Surrogate-model predictions

cubic scandium sesquioxide (Ia-3), scandium divacancy (V<sub>Sc</sub>–V<sub>Sc</sub>) / surrogate HSE06 / binding energy (positive if they attract) (between neutral defects): 1.58 eV
monoclinic hafnium(IV) oxide (P2<sub>1</sub>/c), Ta-Sc pair (Ta<sub>Hf</sub>–Sc<sub>Hf</sub>) / ML-HSE06 / binding energy (positive if they attract) (Fermi level at the conduction band's bottom): -0.15 eV
zinc-blende indium monophosphide, N-Ge pair (N<sub>P</sub>–Ge<sub>In</sub>) / ML-HSE06 / binding energy (positive if they attract) (between neutral defects): -0.09 eV
baddeleyite (zirconium(IV) oxide), Sr-Ba pair (Sr<sub>Zr</sub>–Ba<sub>Zr</sub>) / estimated HSE06 / binding energy (positive if they attract) (between neutral defects): 1.54 eV
alpha-quartz silicon(IV) oxide, K-F pair (K<sub>i</sub>–F<sub>O</sub>) / surrogate HSE06 / binding energy (positive if they attract) (F_O(-1) + K_i(-1) → F_O–K_i(-2)): 0 eV
4H-carborundum, Na in an interstitial position next to vanadium incorporated on the Si sublattice / ML-HSE06 / binding energy (positive if they attract) (vanadium_Si(+1) + Na_i(+1) → vanadium_Si–Na_i(+2)): -0.05 eV
cubic diindium trioxide, Ni-O pair (Ni<sub>i</sub>–O<sub>In</sub>) / ML-HSE06 / binding energy (positive if they attract) (O_In(-1) + Ni_i(+1) → O_In–Ni_i(0)): 2.51 eV
boron nitride (F-43m), Ti-C pair (Ti<sub>B</sub>–C<sub>N</sub>) / ML-HSE06 / binding energy (positive if they attract) (C_N(-1) + Ti_B(+1) → C_N–Ti_B(0)): 1.04 eV
alpha-germanium, Zn-P pair (Zn<sub>Ge</sub>–P<sub>Ge</sub>) / ML-estimated HSE06 / binding energy (positive if they attract) (Fermi level at the valence band's top): 0.9 eV
zincite (zinc monoxide), Zr-Sb pair (Zr<sub>Zn</sub>–Sb<sub>Zn</sub>) / ML-predicted HSE06 / binding energy (positive if they attract) (between neutral defects): -0.05 eV
cubic diamond (carbon), Fe-C pair (Fe<sub>i</sub>–C<sub>i</sub>) / surrogate HSE06 / binding energy (positive if they attract) (between neutral defects): 4.52 eV
cubic gallium(III) antimonide, Zn-Y pair (Zn<sub>Ga</sub>–Y<sub>Ga</sub>) / estimated HSE06 / binding energy (positive if they attract) (Fermi level at mid-gap): 0.01 eV
argutite (germanium(IV) oxide), vacancy-Se pair (V<sub>Ge</sub>–Se<sub>O</sub>) / ML-estimated HSE06 / binding energy (positive if they attract) (Se_O(0) + v_Ge(-4) → Se_O–v_Ge(-4)): 1.53 eV
β-trisilicon tetranitride, Be-B pair (Be<sub>Si</sub>–B<sub>Si</sub>) / surrogate HSE06 / binding energy (positive if they attract) (B_Si(-1) + Be_Si(-2) → B_Si–Be_Si(-3)): -1.24 eV
indium gallium zinc oxide (P2/m), Mg-As pair (Mg<sub>Ga</sub>–As<sub>In</sub>), atomically ordered alloy / ML-estimated HSE06 / binding energy (positive if they attract) (between neutral defects): 2.54 eV
monoclinic gallium sesquioxide, P-I pair (P<sub>Ga</sub>–I<sub>O</sub>) / estimated HSE06 / binding energy (positive if they attract) (I_O(+3) + P_Ga(+2) → I_O–P_Ga(+5)): -1.51 eV
2H-aluminium nitride, Mo-Ga pair (Mo<sub>Al</sub>–Ga<sub>Al</sub>) / ML-HSE06 / binding energy (positive if they attract) (between neutral defects): -0.02 eV
anatase (titanium(IV) oxide), Y-Ga pair (Y<sub>Ti</sub>–Ga<sub>O</sub>) / surrogate HSE06 / binding energy (positive if they attract) (Ga_O(0) + Y_Ti(-1) → Ga_O–Y_Ti(-1)): 0.14 eV
wurtzite gallium mononitride, Zn-As pair (Zn<sub>Ga</sub>–As<sub>Ga</sub>) / estimated HSE06 / binding energy (positive if they attract) (As_Ga(+2) + Zn_Ga(-1) → As_Ga–Zn_Ga(+1)): 1.05 eV
disilicon dinitride oxide (Cmc2<sub>1</sub>), K-Ge pair (K<sub>i</sub>–Ge<sub>Si</sub>) / ML-estimated HSE06 / binding energy (positive if they attract) (between neutral defects): 1.58 eV
antiferrodistortive strontium titanium trioxide, Sc-Ga pair (Sc<sub>Sr</sub>–Ga<sub>Sr</sub>) / surrogate HSE06 / binding energy (positive if they attract) (Ga_Sr(+1) + Sc_Sr(+1) → Ga_Sr–Sc_Sr(+2)): 0.03 eV
hafnium zirconate (Pc), Fe-C pair (Fe<sub>i</sub>–C<sub>O</sub>), atomically ordered alloy / ML-HSE06 / binding energy (positive if they attract) (C_O(+3) + Fe_i(+1) → C_O–Fe_i(+4)): 0.37 eV